Surrogate-model predictions

Ti (space group P63/mmc), N migration by the vacancy mechanism, hcp, on Ti's site, paired with a vacancy of Ti / ML-DFT-r2SCAN / migration barrier 1.51 eV
ZnTe (space group F-43m), S migration by the interstitial mechanism, zinc-blende, charge 0 / ML-estimated DFT-HSE06 / migration barrier 0.76 eV
magnesium oxide (space group Fm3̄m, #225), Lu_Mg-Lu_Mg associate / ML-estimated DFT-HSE06 / binding energy (positive if they attract) (between neutral defects) 0.75 eV
4H-silicon carbide (space group P6₃mc, #186), Cuᵢ-Fᵢ associate / ML-predicted DFT-HSE06 / binding energy (positive if they attract) (between neutral defects) 3.64 eV
o-hafnium oxide (space group Pca2₁, #29), Ni_Hf-Ti_Hf associate / ML-estimated DFT-HSE06 (remark: shallow levels aren't counted) / transition level above valence band (+2/+1) 0.48 eV
TiC (space group Fm-3m), Zn migration by the vacancy mechanism, rock-salt, on C's site, paired with a vacancy of C / estimated DFT-r2SCAN / migration barrier 4.88 eV
theta-alumina, Na_Al-Hᵢ associate / surrogate DFT-HSE06 / binding energy (positive if they attract) (between neutral defects) 5.59 eV
cubic indium oxide, La_In-Coᵢ associate / ML-predicted DFT-HSE06 / binding energy (positive if they attract) (La_In(0) + Co_i(+2) → La_In–Co_i(+2)) 0.13 eV
zinc blende gallium phosphide (space group F4̄3m, #216), Te interstitial migration, neutral charge state / estimated DFT-r2SCAN / migration barrier 1.03 eV
wurtzite gallium nitride (space group P6₃mc, #186), In_Ga-Oᵢ associate / ML-predicted DFT-HSE06 / binding energy (positive if they attract) (In_Ga(0) + O_i(0) → In_Ga–O_i(0)) -0.09 eV
zinc blende SiGe, Al_Ge-Sn_Ge associate, ordered alloy structure / ML-estimated DFT-HSE06 / binding energy (positive if they attract) (Al_Ge(-1) + Sn_Ge(0) → Al_Ge–Sn_Ge(-1)) 0 eV
wurtzite AlN (space group P63mc), Mn on Al's site next to Se on N's site / ML-predicted DFT-HSE06 / binding energy (positive if they attract) (Mn_Al(-1) + Se_N(0) → Mn_Al–Se_N(-1)) 1.07 eV
HfZrO4 (space group Pc), Mg on Hf's site next to Zn on Zr's site, an ordered alloy / estimated DFT-HSE06 / binding energy (positive if they attract) (between neutral defects) 1.4 eV
InGaZnO$_4$ (space group P2/m, no. 10), complex of the N interstitial and B replacing Zn, an ordered alloy / estimated DFT-HSE06 / binding energy (positive if they attract) (B_Zn(+1) + N_i(+1) → B_Zn–N_i(+2)) 0.55 eV
β-gallium oxide (space group C2/m, #12), Br_O-Gaᵢ associate / estimated DFT-HSE06 / binding energy (positive if they attract) (Br_O(+1) + Ga_i(+1) → Br_O–Ga_i(+2)) -0.32 eV
rhombohedral yttrium oxyfluoride (space group R3̄m, #166), Zr interstitial migration, 4+ charge state / ML-estimated DFT-r2SCAN / migration barrier 2.44 eV
alpha-quartz silica (space group P3₂21, #154), B_Si-Cuᵢ associate / estimated DFT-HSE06 (remark: shallow levels aren't counted) / transition level above valence band (0/-2) 6.86 eV
anatase titanium dioxide, F_O-W_Ti associate / ML-estimated DFT-HSE06 (remark: shallow levels aren't counted) / transition level above valence band (+2/+1) 3.42 eV
ZnS (space group F-43m), Br migration by the vacancy mechanism, zinc-blende, on S's site, paired with a vacancy of S, charge +3 / ML-DFT-r2SCAN / migration barrier 1.64 eV
rock salt tantalum carbide (space group Fm3̄m, #225), migration of the Ge_Ta–V_Ta pair / ML-DFT-r2SCAN / migration barrier 4.45 eV
diamond cubic silicon (space group Fd3̄m, #227), Cuᵢ-Nᵢ associate / surrogate DFT-HSE06 (remark: shallow levels aren't counted) / transition level above valence band (+2/+1) 0.01 eV
baddeleyite (zirconia), V_O-Beᵢ associate / ML-DFT-HSE06 / binding energy (positive if they attract) (between neutral defects) 1.04 eV
zinc blende gallium arsenide, Re_Ga-W_Ga associate / surrogate DFT-HSE06 (remark: shallow levels aren't counted) / transition level above valence band (+2/+1) 0.44 eV
wurtzite zinc oxide, Mg_Zn-N_O associate / estimated DFT-HSE06 / binding energy (positive if they attract) (Mg_Zn(0) + N_O(-1) → Mg_Zn–N_O(-1)) -0.16 eV
rutile germanium dioxide (space group P4₂/mnm, #136), Y_Ge-Niᵢ associate / ML-predicted DFT-HSE06 (remark: shallow levels aren't counted) / transition level above valence band (+1/0) 2.34 eV
CuAu-I ordered InGaAs₂ (space group P4̄m2, #115), Feᵢ-Oᵢ associate, ordered alloy structure / estimated DFT-HSE06 / binding energy (positive if they attract) (between neutral defects) 0.29 eV
zinc blende gallium antimonide, Br_Sb-V_Sb associate / estimated DFT-HSE06 / binding energy (positive if they attract) (Br_Sb(+1) + v_Sb(-1) → Br_Sb–v_Sb(0)) 0.8 eV
rutile tin dioxide, P_O-Cuᵢ associate / surrogate DFT-HSE06 / binding energy (positive if they attract) (P_O(+5) + Cu_i(+1) → P_O–Cu_i(+6)) -1.32 eV
wurtzite beryllium oxide (space group P6₃mc, #186), Ti_Be-Crᵢ associate / ML-predicted DFT-HSE06 / binding energy (positive if they attract) (Ti_Be(0) + Cr_i(-1) → Ti_Be–Cr_i(-1)) 1.91 eV
α-germanium, Cᵢ-Fᵢ associate / estimated DFT-HSE06 / binding energy (positive if they attract) (Fermi level at the valence band's top) 1.02 eV
cubic boron nitride, Ga_B-Mo_B associate / surrogate DFT-HSE06 / binding energy (positive if they attract) (Ga_B(0) + Mo_B(-1) → Ga_B–Mo_B(-1)) 0.59 eV
sinoite (disilicon dinitride oxide), Liᵢ-Oᵢ associate / ML-estimated DFT-HSE06 / binding energy (positive if they attract) (Fermi level at the conduction band's bottom) -0.41 eV